In2Au7Sr2 (space group C2/m) / ML-r²SCAN / plasma frequency: 4.5 eV
ordered Ga4.5In0.5Sb (space group Pn-3m) / ML-r²SCAN / plasma frequency: 8.1 eV
Heusler AlZrNi2 / ML-r²SCAN / plasma frequency: 4.5 eV
Pd4NbSeS5 (space group Immm) / ML-r²SCAN+rVV10 / plasma frequency: 2.0 eV
CuZrLaGe3 (space group Pm) / ML-r²SCAN / plasma frequency: 2.3 eV
AlCd4Sr5 (space group P4/mmm) / ML-r²SCAN, from the Fermi surface / mean free-carrier plasma frequency ωpl: 4.5 eV
SrMo2O5 (space group Cccm) / ML-r²SCAN / plasma frequency: 2.2 eV
AlNi2La (space group Pmmn) / ML-r²SCAN / plasma frequency: 3.8 eV
TaNiBaTe3 (space group P21/m) / ML-r²SCAN+rVV10 / plasma frequency: 1.6 eV
GeTaS3 (space group Pnma) / ML-r²SCAN+rVV10 / plasma frequency: 2.2 eV
ZrV4N6 (space group Cmcm) / ML-r²SCAN / plasma frequency: 1.9 eV
MoPt2 (space group C2) / ML-r²SCAN / plasma frequency: 4.5 eV
ordered Mg0.5Zn1.5IrGe (space group P3m1) / ML-r²SCAN / plasma frequency: 5.2 eV
Pd2Ga3Ce (space group R3m) / ML-r²SCAN / plasma frequency: 3.5 eV
Rh5NiSe8 (space group F-43m) / ML-r²SCAN+rVV10 / plasma frequency: 2.3 eV
Ga2CuMg (space group Pnma) / ML-r²SCAN / plasma frequency: 5.2 eV